Learned estimates of DFT results for materials that may not exist:

## ZnxCd1−xSe (x = 0.3125)/InP heterostructure, strained to InP (001)
ML-HSE06 + spin-orbit coupling results
remark: this method failed a lab check
barrier height for holes going from Zn0.3125Cd0.6875Se to InP: -0.3 eV

## Sr7RbSn8F48 [I4/mmm]
ML-r2SCAN0 results
heat of formation: -3.3 eV per atom

## Pd2Zn [Pnma]
ML-DFT-r2SCAN results
estimated band gap: 0.0 eV

## BaNiO3(10-10)/Ba2ZrO4(110) heterojunction, lattice match 2
ML-r2SCAN+rVV10 with HSE06 band edges results
barrier height for holes going from BaNiO3 to Ba2ZrO4: -0.7 eV

## Ba6P2NS [P21/c]
ML-r2SCAN+rVV10 results
ωp: 1.0 eV

## HgO(101) surface [I-4m2]
ML-DFT-r2SCAN results
ionization potential: 6.1 eV

## Fe2Co3 [Fdd2]
ML-DFT-r2SCAN results
ωp: 6.1 eV

## In3WO6 [P4mm]
ML-DFT-r2SCAN results
estimated band gap: 0.0 eV